Approximate values from a learned model for known or invented materials (not calculations).

With ML-r2SCAN+rVV10 with HSE06 band edges, we obtain for the chalcopyrite-type CuPN₂(110)/cubic BAs(110) interface a hole barrier from CuPN₂ into BAs of -1.02 eV.
With ML-r2SCAN+rVV10 with HSE06 band edges, we obtain for the α-SrTa₂O₆(100)/cubic ScPtSb(110) interface a hole barrier from SrTa₂O₆ into ScPtSb of -4.87 eV.
Calculations on the rhombohedral LaAlO₃(01-12)/cubic TiCoSb(110) interface, fit 3 with ML-r2SCAN+rVV10 with HSE06 band edges yield a hole barrier from LaAlO₃ into TiCoSb of -2.53 eV.
Calculations on the tetragonal AgInS₂(101)/trigonal BaMg₂Bi₂(10-11) interface with ML-r2SCAN+rVV10 with HSE06 band edges yield a hole barrier from AgInS₂ into BaMg₂Bi₂ of -1.57 eV.
With ML-r2SCAN+rVV10 with HSE06 band edges, we obtain for F-43m BN(100) on Pm-3m SrTiO3(110), fit 2 a hole barrier from BN into SrTiO₃ of 1.56 eV.
With ML-r2SCAN+rVV10 with HSE06 band edges, we obtain for the hexagonal AcBr₃(10-10)/rhombohedral Ca₂PI(0001) interface a hole barrier from AcBr₃ into Ca₂PI of -2.38 eV.
Calculations on the rhombohedral BaTiF₆(11-20)/layered LiNbO₂(0001) interface with ML-r2SCAN+rVV10 with HSE06 band edges yield a hole barrier from BaTiF₆ into LiNbO₂ of -5.94 eV.
With ML-r2SCAN+rVV10 with HSE06 band edges, we obtain for the fluorite-type HgF₂(111)/cubic AlP(111)A interface, fit 2 a hole barrier from HgF₂ into AlP of -1.90 eV.